Estimates for ideal, clean interfaces

c-BN(110) on top of HfSe3(10-1) was studied in ML-predicted r²SCAN+rVV10, where its work of separation equals 0.44 J/m².

Within ML-predicted r²SCAN+rVV10, Dy(0001) on top of HfGe2(001) is found to have a work of separation of 2.78 J/m².

LaCu2(10-10) on top of Ca2PI(0001) was studied in ML-predicted r²SCAN+rVV10 (remark: this method failed a lab check: work of separation), where its work of separation equals 0.67 J/m².

Within ML-predicted r²SCAN+rVV10, BaB2Se6(001) on top of Rb2S(110) is found to have a work of separation of 0.33 J/m².

Within ML-predicted r²SCAN+rVV10, YIr2(110) on top of NbPd3(101) is found to have a work of separation of 5.07 J/m².

P4/mmm FePt(101) on I4/mcm V5Si3(100) was studied in ML-predicted r²SCAN+rVV10, where its work of separation equals 4.42 J/m².

Fm-3m SrF2(110) on Fm-3m AgBr(110) was studied in ML-predicted r²SCAN+rVV10, where its work of separation equals 0.53 J/m².

Within ML-predicted r²SCAN+rVV10, KZnF3(110) on top of MgSe(100) is found to have a work of separation of 0.74 J/m².

Within ML-predicted r²SCAN+rVV10, TmAu(100) on top of ZrN(100) is found to have a work of separation of 2.24 J/m².

Within ML-predicted r²SCAN+rVV10, TiAl3(112) on top of MoSi2(001) is found to have a work of separation of 2.91 J/m².

Within ML-predicted r²SCAN+rVV10, Cu3Au(111) on top of CsS(010) (remark: this method failed a lab check: work of separation) is found to have a work of separation of 0.8 J/m².

TiN(001) bonded to Si3N4(10−10) (α-silicon nitride structure) was studied in ML-predicted r²SCAN+rVV10 (remark: this method failed its lab check), where its work of separation equals 1.67 J/m².

NiAl(110) on top of InVO4(010) was studied in ML-predicted r²SCAN+rVV10 (remark: this method failed a lab check: work of separation), where its work of separation equals 1.35 J/m².

P4/mmm TiAlN2(001) [rock salt (100)] on Fd-3m MgRh2O4(100) was studied in ML-predicted r²SCAN+rVV10 (remark: this method failed a lab check: work of separation), where its work of separation equals 3.99 J/m².

Within ML-predicted r²SCAN+rVV10, CoAl(110) bonded to Ta2B(101) (CuAl2 structure) (remark: this method has passed no lab check, and failed one on pairs that react) is found to have a work of separation of 4.26 J/m².

Pt(100) on top of Sr(0001) was studied in ML-predicted r²SCAN+rVV10, where its work of separation equals 3.45 J/m².

Os(10-11) on top of ZrN(100) was studied in ML-predicted r²SCAN+rVV10, where its work of separation equals 3.54 J/m².

PdCu3(100) on top of HoRh(110) was studied in ML-predicted r²SCAN+rVV10, where its work of separation equals 3.18 J/m².

Within ML-predicted r²SCAN+rVV10, Li(110) bonded to OsO2(101) (rutile structure) (remark: this method has passed no lab check, and failed one on pairs that react) is found to have a work of separation of 2.86 J/m².

Ti2InN(10-10) on top of BaS(100) was studied in ML-predicted r²SCAN+rVV10 (remark: this method failed a lab check: work of separation), where its work of separation equals 0.36 J/m².

Fm-3m Ni(110) on I4/mcm Ta2Si(101) was studied in ML-predicted r²SCAN+rVV10, where its work of separation equals 4.6 J/m².

TiN(001) on TeO2(101) (paratellurite structure) was studied in ML-predicted r²SCAN+rVV10 (remark: this method failed a lab check: a work of adhesion's change between two substrates), where its work of separation equals 0.82 J/m².

Within ML-predicted r²SCAN+rVV10, WC(10-11) on top of LaNbO4(010) (remark: this method failed a lab check: work of separation) is found to have a work of separation of 1.82 J/m².

HgIn(10-14) on top of Ti8C5(01-15) was studied in ML-predicted r²SCAN+rVV10, where its work of separation equals 2.3 J/m².

Within ML-predicted r²SCAN+rVV10, Pm-3m TiRu(111) on P213 RhSi(111) is found to have a work of separation of 4.77 J/m².

Within ML-predicted r²SCAN+rVV10, I4/mcm Zr2Si(211) on R-3m RbLuSe2(0001) (remark: this method failed a lab check: work of separation) is found to have a work of separation of 0.32 J/m².

Within ML-predicted r²SCAN+rVV10, CoSi(110) on top of CrB(010) is found to have a work of separation of 3.99 J/m².

I-42d CuAlS2(101) on Fm-3m KCl(100) was studied in ML-predicted r²SCAN+rVV10, where its work of separation equals 0.31 J/m².

YB4(110) on top of LaCuOSe(101) was studied in ML-predicted r²SCAN+rVV10 (remark: this method failed a lab check: work of separation), where its work of separation equals 2.25 J/m².

Within ML-predicted r²SCAN+rVV10, CuAu3(110) on top of InP(100) (remark: this method failed a lab check: work of separation) is found to have a work of separation of 2.28 J/m².

Within ML-predicted r²SCAN+rVV10, Pb(001) bonded to V2C(111) (ζ-Fe2N structure) (remark: this method has passed no lab check, and failed one on pairs that react) is found to have a work of separation of 1.97 J/m².

FeNi(101) on top of ZnSiAs2(110) was studied in ML-predicted r²SCAN+rVV10 (remark: this method failed a lab check: work of separation), where its work of separation equals 2.21 J/m².